Approximate values from a learned model for known or invented materials.

an ML model of a dielectric-dependent hybrid + spin-orbit coupling run on β-Ga2O3/β-Al0.75Y0.5Sc0.75O3 heterojunction (substrate: β-Al0.75Ga1.25O3(−201)) (remark: this method failed a lab check) finished: VBO (β-Ga2O3 − β-Al0.75Y0.5Sc0.75O3) = 0.04 eV